This document contains no calculations or measurements, only machine-learned estimates of what each named method would give. Some random noise has been added.

When interstitial O at the SiGe(001) face beneath a layer of Yb3Si5 (remark: an idealized interface) is treated with ML-predicted r2SCAN, the interface segregation energy is -2.1 eV.
The interface segregation energy (referenced to the dopant inside the semiconductor, negative if the best interface site attracts it) for the C interstitial sitting between the Pt2Sn3 (relaxed from COD 1522860) film and the Si(111) surface (remark: an idealized interface), according to ML-predicted r2SCAN, is -1.46 eV.
With exchange and correlation described by ML-predicted r2SCAN, the segregation energy (energy change on moving the dopant from inside the semiconductor to its most stable interface site) for interstitial Cl at the Sr/Si(111) interface (remark: an idealized interface) is -1.9 eV.
The short answer is that the ML-predicted r2SCAN interface segregation energy for the Ni/Si(001) heterointerface hosting a single Sc interstitial (remark: an idealized interface) is -3.7 eV.
As for the Ni3Sb (relaxed from COD 1537947)/Si(001) interface with one B atom in an interstitial position (remark: an idealized interface), the segregation energy per dopant atom with ML-predicted r2SCAN comes out at about -3.3 eV.
According to ML-predicted r2SCAN, the interfacial segregation energy for amorphous Y2O3 on Si(001) with a single Ge atom replacing Si at the interface (remark: an idealized interface; a learned potential made the glass) equals 0.1 eV.
The predicted interface segregation energy (referenced to the dopant inside the semiconductor, negative if the best interface site attracts it) for substitutional Te at the interface of amorphous Al0.6Nd0.4O1.5 on Si(001) (remark: an idealized interface; a learned potential made the glass), using ML-predicted r2SCAN, is -0.4 eV.
Applied to one Ru atom in an interstitial position placed at the Mo3Ge (A15)-on-SiGe(110) interface (remark: an idealized interface), ML-predicted r2SCAN gives the segregation energy (negative when the best interface site is more stable than a site inside the semiconductor) as -2.28 eV.
The ML-predicted r2SCAN prediction for the dopant segregation energy of H at an interstitial site placed at the HfH2 (relaxed from COD 2310961)-on-Si(111) interface (remark: an idealized interface) is about -1.4 eV.
ML-predicted r2SCAN energy of segregation (dopant at the optimal interface site minus dopant in the semiconductor) for interstitial Mo at the GdSi2/Si(001) interface (remark: an idealized interface): -3.2 eV.
The dopant segregation energy (best interface site relative to the semiconductor interior, negative if the interface is preferred) that ML-predicted r2SCAN assigns to an extra Al atom between lattice sites placed at the IrSi-on-Si(110) interface (remark: an idealized interface) is about -2.61 eV.
Note that the ML-predicted r2SCAN segregation energy (final minus initial energy as the dopant leaves the semiconductor interior for the best interface site) for the Au_i defect in the interfacial region of Nb4N5 (relaxed from COD 1539323)/Si(001) (remark: an idealized interface) is about -1.3 eV.
At the ML-predicted r2SCAN level, the dopant segregation energy (best interface site relative to the semiconductor interior, negative if the interface is preferred) for the Mo interstitial placed at the Sc3Si5-on-Si(001) interface (remark: an idealized interface) is about -2.1 eV.
If you need the interfacial segregation energy (energy at the preferred interface site, taking the semiconductor interior as zero) for Sn at a site normally held by Si at the interface that Si(001) forms with NiB (relaxed from COD 9008947) (remark: an idealized interface), ML-predicted r2SCAN gives -0.2 eV.
Within the ML-predicted r2SCAN approximation, the bulk-to-interface segregation energy for one H atom in an interstitial position at the interface of Si(001) with an overlayer of Os (hcp) (remark: an idealized interface) takes the value -2.0 eV.
The short answer is that the ML-predicted r2SCAN interface segregation energy (lowest-energy interface site minus semiconductor bulk site) for a substitutional Ga atom at the interface between Zr2Si and Ge(111) (remark: an idealized interface) is about -0.47 eV.
The ML-predicted r2SCAN number for the segregation energy (energy change on moving the dopant from inside the semiconductor to its most stable interface site) of a single Co interstitial at the interface that Si(111) forms with NiGe (remark: an idealized interface) is -2.1 eV.
